Machine-learning estimates, not calculations

- 3C-SiC in F-43m, Ag on Si's site next to K on Si's site: surrogate DFT-HSE06 (remark: shallow levels aren't counted) transition level ε(−2/−3) measured from the VBM 1.94 eV
- baddeleyite-type HfO2, Si–La defect pair (SiO–LaHf): estimated DFT-HSE06 complex binding energy (La_{Hf}⁻¹ + Si_{O}⁺² → (La_{Hf}–Si_{O})⁺¹, isolated defects minus complex) 1.29 eV